Estimates, from a fitted model

# ML-estimated band gap [electron-volts]; ML-estimated melting point [kelvins]; ML-estimated Debye temperature [K]; ML-estimated highest optical mode frequency [meV]; ML-estimated compression modulus [GPa]
NdKS4: 2.37 1240 270 53.9 41.7
Er3In5Se12: 1.46 1321 204 28.2 50.0
Sr0.6Pb2.4O4: 1.83 1286 243 70.7 73
NaMnPS4: 2.89 991 264 70.4 30.7
R-3m CsYS2: 3.89 1887 267 34.9 46.0
Cd0.29Hg0.71Se: 0.49 1097 155 23.3 53
CsGdSe2: 3.07 1696 195 22.0 37.1
Te3Al3As: 1.84 1338 238 47.7 38.8
Ca0.75Sr0.25LiSb: 1.25 1459 294 42.4 37.8
LiSm3(ClO2)2: 5.20 1814 325 71.2 77
Rb0.05Cs0.95Cd4Ga5S12: 3.05 1277 238 49.6 37.0
Tl3Sb0.4P0.6Se3: 1.43 619 103 43.8 19.4
TaCuS2.76Se0.24: 1.04 1330 247 51.1 49.0
HoNaTe2: 2.19 1576 192 19.6 31.9
Pr3Ge2BrS8: 2.62 1400 262 52.8 49.4
CdAlGaTe4: 1.96 1142 194 39.0 32.8
SrZn3S4: 3.33 1569 315 44.4 60
P2Mg9Ga2As6: 1.58 1468 334 42.6 54
NaGaTe3: 1.23 748 149 29.2 20.1
Ba2ZnAsP: 1.11 1476 226 35.0 41.3
Ti0.2Se0.8O2: 3.67 773 328 114 31.9
Ag3InS4Zn: 1.80 1217 209 45.2 54
EuAs2S4: 1.66 909 217 47.6 28.9
Cd0.6Zn0.4As2: 1.07 907 236 33.3 48.8
SnGa6Te10: 1.12 996 187 30.3 29.3
SrSnP2: 1.39 1222 268 42.9 49.0
P63/mmc BaReH7.2F1.8: 4.23 637 257 272 25.3
V0.5As1.5O3: 1.98 933 294 108 29.8
EuBiTe2O9: 3.06 1331 333 101 96
I4/mmm Sr2ZnO2Cu2Se0.6S1.4: 2.43 1548 301 67.2 78
K2Zn0.9Hg0.1Se2: 3.01 1058 191 30.0 23.6
P63/mmc Fe0.02Mo0.98O2: 1.05 1808 570 93.5 229